Estimates for ideal, clean interfaces

- Fm-3m AcH2(111) on I41/amd TbVO4(100): estimated r2SCAN+rVV10 (remark: this method failed a lab check: work of separation) work of interfacial separation 1.46 J m-2
- Fm-3m NiSi2(110) on I4/mcm Pt3Ge(112): estimated r2SCAN+rVV10 work of interfacial separation 3.44 J m-2
- cubic ScPt₃(100)/tetragonal LaCuOS(102) junction: estimated r2SCAN+rVV10 (remark: this method failed a lab check: work of separation) work of interfacial separation 1.81 J m-2
- RuAl(110) on a quartz-type SiO₂(0001) substrate: estimated r2SCAN+rVV10 (remark: this method failed a lab check: a work of adhesion's change between two substrates) work of separation (WoS) 0.32 J m-2
- tetragonal InBi(001)/orthorhombic Fe₃Al₂Si₄(010) junction: estimated r2SCAN+rVV10 work of interfacial separation 1.5 J m-2
- cubic TiW(111) [bcc (111)]/rhombohedral YI₃(0001) junction: estimated r2SCAN+rVV10 (remark: this method failed a lab check: work of separation) work of interfacial separation 0.68 J m-2
- rhombohedral PrAlO₃(011̄2)/orthorhombic GeAsSe(001) junction: estimated r2SCAN+rVV10 work of interfacial separation 0.54 J m-2
- TiSi2-type RuAl₂(001)/rhombohedral Sb₂TeSe₂(0001) junction: estimated r2SCAN+rVV10 work of interfacial separation 1 J m-2
- rutile IrO₂(110)/β-Zr₂N₂S(0001) junction: estimated r2SCAN+rVV10 (remark: this method failed a lab check: work of separation) work of interfacial separation 1.55 J m-2
- hexagonal Ti₂GaC(0001)/zinc-blende ZnTe(110) junction: estimated r2SCAN+rVV10 (remark: this method failed a lab check: work of separation) work of interfacial separation 2.41 J m-2
- tetragonal Pd₄S(100)/cubic TmMg(110) junction: estimated r2SCAN+rVV10 work of interfacial separation 4.17 J m-2
- orthorhombic ZrSi(010)/fcc Pt(110) junction: estimated r2SCAN+rVV10 work of interfacial separation 4.53 J m-2
- R-3m Sb2Te3(0001) on P42/mnm ZnF2(110): estimated r2SCAN+rVV10 work of interfacial separation 0.28 J m-2
- Os(0001) on B-ended ZrB2(0001) (aluminium diboride structure): estimated r2SCAN+rVV10 (remark: this method has passed no lab check, and failed one on pairs that react) work of separation (WoS) 5.43 J m-2
- cubic TbHg(100)/orthorhombic TiSi(110) junction: estimated r2SCAN+rVV10 work of interfacial separation 2.75 J m-2
- cubic CoSi₂(110)/cubic Cu₃VS₄(110) junction: estimated r2SCAN+rVV10 (remark: this method failed a lab check: work of separation) work of interfacial separation 1.34 J m-2
- Sr(111) on a C-terminated Ti₃AlC(111) substrate: estimated r2SCAN+rVV10 (remark: this method has passed no lab check, and failed one on pairs that react) work of separation (WoS) 2.16 J m-2
- α-Pt₂Si(112)/orthorhombic ZrSi(010) junction: estimated r2SCAN+rVV10 work of interfacial separation 2.99 J m-2
- orthorhombic IrSi(101)/cubic CaTe(100) junction: estimated r2SCAN+rVV10 (remark: this method failed a lab check: work of separation) work of interfacial separation 0.74 J m-2
- Pm-3m CsCl(110) on P42/mnm MgH2(110): estimated r2SCAN+rVV10 work of interfacial separation 0.32 J m-2
- L12 VIr₃(110)/hexagonal C(0001) junction: estimated r2SCAN+rVV10 work of interfacial separation 0.92 J m-2
- Re(0001) on a MoSi-terminated Mo₃Si(001) substrate: estimated r2SCAN+rVV10 (remark: this method has passed no lab check, and failed one on pairs that react) work of separation (WoS) 4.91 J m-2
- Cmcm ScGe2(010) on I-42d CuInTe2(110): estimated r2SCAN+rVV10 (remark: this method failed a lab check: work of separation) work of interfacial separation 1.23 J m-2
- cubic La(100)/tetragonal Sr₂TiO₄(001) junction: estimated r2SCAN+rVV10 (remark: this method failed a lab check: work of separation) work of interfacial separation 1.61 J m-2
- Pm-3m HfRu(111) on I4/mmm NbPd3(101): estimated r2SCAN+rVV10 work of interfacial separation 5.3 J m-2
- tetragonal NbAs(101)/fcc Pb(111) junction: estimated r2SCAN+rVV10 work of interfacial separation 1.64 J m-2
- P-3m1 Ta2C(10-10) on P-3m1 BaMg2As2(0001): estimated r2SCAN+rVV10 (remark: this method failed a lab check: work of separation) work of interfacial separation 2.44 J m-2
- hexagonal Pt₂Si₃(101̄0)/D03 LaMg₃(100) junction: estimated r2SCAN+rVV10 work of interfacial separation 2.57 J m-2
- Ca(001) on a rock salt-type TaN(110) substrate: estimated r2SCAN+rVV10 (remark: this method has passed no lab check, and failed one on pairs that react) work of separation (WoS) 2.86 J m-2
- bcc V(100)/tetragonal SnO₂(110) junction: estimated r2SCAN+rVV10 (remark: this method failed a lab check: work of separation) work of interfacial separation 3.33 J m-2
- P213 CoSi(100) on Pnma Ca2Sn(100): estimated r2SCAN+rVV10 (remark: this method failed a lab check: work of separation) work of interfacial separation 1.71 J m-2
- I4/mcm Mo2B(101) on Fd-3m C(111): estimated r2SCAN+rVV10 (remark: this method failed a lab check: work of separation) work of interfacial separation 5.79 J m-2